Estimates for ideal, clean interfaces

[estimated r²SCAN+rVV10] Fm-3m ErSb(100) on I41/amd MoB(001): work of separation = 2.13 J/m²
[estimated r²SCAN+rVV10] YGe3(021)/Zr5Te4(110): work of separation = 1.12 J/m²
[estimated r²SCAN+rVV10] Pm-3m TaIr3(100) on P63/mcm Hf5Ge3(10-10): work of separation = 5.67 J/m²
[estimated r²SCAN+rVV10] YZn(110)/PbSe(110) (remark: this method failed a lab check: work of separation): work of separation = 1.58 J/m²
[estimated r²SCAN+rVV10] CuBSe2(101)/HfS3(001): work of separation = 0.47 J/m²
[estimated r²SCAN+rVV10] BaAg5(10-10)/SrSn(010): work of separation = 1.11 J/m²
[estimated r²SCAN+rVV10] MoSi2(001)/TaRu(110): work of separation = 4.47 J/m²
[estimated r²SCAN+rVV10] I-4 ZnGa2Se4(100) on Pna21 ZnGeN2(010): work of separation = 0.44 J/m²